Ca2AlSbO6 (R-3)
functional: ML-r²SCAN
bulk elastic modulus: 175 GPa

orthorhombic LaPdAs₂ (lanthanum palladium arsenide) (Cmcm), (010) surface
functional: ML-r²SCAN
E_vac − EF: 4.85 eV

triclinic NaPO₃ (P1̄)
functional: ML-r²SCAN
electronic dielectric permittivity εel (r2SCAN meta-GGA): 2.29

trigonal BaMg₂Bi₂ (0001)/rhombohedral Al₂O₃ (011̄2) interface
functional: ML-r2SCAN+rVV10 with HSE06 band edges
barrier height for holes going from the film to the substrate: 4.96 eV

monoclinic BaSr₂Ca₂AlGe₂N₇ (C2/m)
functional: ML-r²SCAN
G-modulus: 54 GPa

orthorhombic RhAuSi₆ (rhodium gold silicide) (Fmmm)
functional: ML-r²SCAN
free-carrier plasma frequency: 3.86 eV

triclinic C₁₃H₁₆O₄ (P1̄), (011̄) surface
functional: ML-r²SCAN
surface formation energy: 0.05 J m⁻²

Sr3Mo2O9 (C2/c)
functional: ML-HSE
estimated band-gap energy: 3.55 eV